Crystal	Functional	Remark	Result
P-3m1 La2O3(0001) on R-3m RbLaSe2(0001), fit 2	ML-r²SCAN+rVV10 with HSE06 band edges	-	valence-band edge of La2O3 above that of RbLaSe2 -3.55 eV
chalcopyrite magnesium germanium phosphide (001) covered by trigonal magnesium bromide (0001)	ML-r²SCAN+rVV10 with HSE06 band edges	-	valence-band edge of MgBr2 above that of MgGeP2 -2.55 eV
tetragonal CdZnTe2(100) [zincblende (110)] covered by orthorhombic silver thiophosphate (110)	ML-r²SCAN+rVV10 with HSE06 band edges	-	valence-band edge of Ag3PS4 above that of CdZnTe2 -0.62 eV
tetragonal zinc fluoride (100) covered by zinc-blende beryllium telluride (110)	ML-r²SCAN+rVV10 with HSE06 band edges	-	valence-band edge of BeTe above that of ZnF2 5.07 eV
cubic sodium bromide (100) covered by tetragonal Ca4Sb2O(001)	ML-r²SCAN+rVV10 with HSE06 band edges	-	valence-band edge of Ca4Sb2O above that of NaBr 3.47 eV
monoclinic strontium metaniobate (010) covered by cubic sodium chloride (100)	ML-r²SCAN+rVV10 with HSE06 band edges	-	valence-band edge of NaCl above that of SrNb2O6 -0.16 eV
orthorhombic strontium stannate (010) covered by rocksaline MgMoN2(10-12)	ML-r²SCAN+rVV10 with HSE06 band edges	-	valence-band edge of MgMoN2 above that of SrSnO3 3.34 eV
tetragonal HgCdTe2(100) [zincblende (110)] covered by rhombohedral NaErS2(0001)	ML-r²SCAN+rVV10 with HSE06 band edges	4f levels left out	valence-band edge of NaErS2 above that of HgCdTe2 0.20 eV
rhombohedral bismuth selenide (0001) covered by monoclinic Bi2Se3O10(110)	ML-r²SCAN+rVV10 with HSE06 band edges	-	valence-band edge of Bi2Se3O10 above that of Bi2Se3 -2.13 eV
tetragonal hafnium oxide (001) covered by tetragonal copper gallium sulfide (110)	ML-r²SCAN+rVV10 with HSE06 band edges	-	valence-band edge of CuGaS2 above that of HfO2 3.30 eV
I41/a ZrGeO4(103) on P42/mnm TiO2(110)	ML-r²SCAN+rVV10 with HSE06 band edges	-	valence-band edge of ZrGeO4 above that of TiO2 -0.47 eV
tetragonal zirconia(101) covered by trigonal platinum disulfide (0001)	ML-r²SCAN+rVV10 with HSE06 band edges	-	valence-band edge of PtS2 above that of ZrO2 2.10 eV
trigonal Sm2O2Se(01-11) covered by pyrite-type platinum diarsenide (110)	ML-r²SCAN+rVV10 with HSE06 band edges	4f levels left out	valence-band edge of PtAs2 above that of Sm2O2Se 0.79 eV
cubic magnesium selenide (100) covered by tetragonal barium peroxide (001)	ML-r²SCAN+rVV10 with HSE06 band edges	-	valence-band edge of BaO2 above that of MgSe -1.28 eV
tetragonal barium orthoplumbate (001) covered by trigonal lanthanum oxide (0001)	ML-r²SCAN+rVV10 with HSE06 band edges	-	valence-band edge of La2O3 above that of Ba2PbO4 0.09 eV
tetragonal silver gallium sulfide (101) covered by rhombohedral boron subphosphide (0001)	ML-r²SCAN+rVV10 with HSE06 band edges	-	valence-band edge of B6P above that of AgGaS2 -0.38 eV
orthorhombic calcium chloride (110) covered by trigonal lanthanum oxyselenide (01-11), lattice match 2	ML-r²SCAN+rVV10 with HSE06 band edges	-	valence-band edge of La2O2Se above that of CaCl2 2.70 eV
ferroelectric orthorhombic hafnium oxide (100) covered by cubic magnesium aluminate (110)	ML-r²SCAN+rVV10 with HSE06 band edges	-	valence-band edge of MgAl2O4 above that of HfO2 -0.09 eV
rhombohedral indium monoselenide (0001) covered by orthorhombic ruthenium diarsenide (010)	ML-r²SCAN+rVV10 with HSE06 band edges	-	valence-band edge of RuAs2 above that of InSe 0.01 eV
tetragonal krypton difluoride (112) covered by orthorhombic beryllium silicon nitride (010)	ML-r²SCAN+rVV10 with HSE06 band edges	-	valence-band edge of BeSiN2 above that of KrF2 1.00 eV
cubic barium selenide (100) covered by cubic KHgF3(110)	ML-r²SCAN+rVV10 with HSE06 band edges	-	valence-band edge of KHgF3 above that of BaSe -1.42 eV
R-3m CuAlO2(01-12) on I-42d ZnSnP2(101)	ML-r²SCAN+rVV10 with HSE06 band edges	-	valence-band edge of CuAlO2 above that of ZnSnP2 -0.88 eV
Immm CsS(011) on P63/mmc LiO(10-10)	ML-r²SCAN+rVV10 with HSE06 band edges	-	valence-band edge of CsS above that of LiO 1.13 eV
rhombohedral cadmium cyanamide (11-20) covered by cubic barium fluoride (111)	ML-r²SCAN+rVV10 with HSE06 band edges	-	valence-band edge of BaF2 above that of CdCN2 -3.92 eV
P-4m2 InGaP2(100) [zincblende (110)] on Fm-3m ZrO2(110)	ML-r²SCAN+rVV10 with HSE06 band edges	-	valence-band edge of InGaP2 above that of ZrO2 2.98 eV
rhombohedral aluminum fluoride (01-12) covered by tetragonal cadmium tin phosphide (110)	ML-r²SCAN+rVV10 with HSE06 band edges	-	valence-band edge of CdSnP2 above that of AlF3 6.41 eV
scheelite-type hafnium germanate (001) covered by trigonal magnesium chloride (0001)	ML-r²SCAN+rVV10 with HSE06 band edges	-	valence-band edge of MgCl2 above that of HfGeO4 -0.12 eV
rhombohedral RbErS2(10-11) covered by trigonal tin disulfide (0001), lattice match 2	ML-r²SCAN+rVV10 with HSE06 band edges	4f levels left out	valence-band edge of SnS2 above that of RbErS2 -1.40 eV
tetragonal copper gallium diselenide (110) covered by triclinic HZO(001) [baddeleyite (001)]	ML-r²SCAN+rVV10 with HSE06 band edges	-	valence-band edge of HfZrO4 above that of CuGaSe2 -2.95 eV
trigonal BaMg2Bi2(0001) covered by orthorhombic SrGd2O4(100)	ML-r²SCAN+rVV10 with HSE06 band edges	4f levels left out	valence-band edge of SrGd2O4 above that of BaMg2Bi2 -3.45 eV
Pm-3m LaAlO3(110) on P-3m1 CaMg2N2(0001)	ML-r²SCAN+rVV10 with HSE06 band edges	-	valence-band edge of LaAlO3 above that of CaMg2N2 -3.34 eV
orthorhombic zinc germanium nitride (010) covered by cubic RbHgF3(110)	ML-r²SCAN+rVV10 with HSE06 band edges	-	valence-band edge of RbHgF3 above that of ZnGeN2 -0.59 eV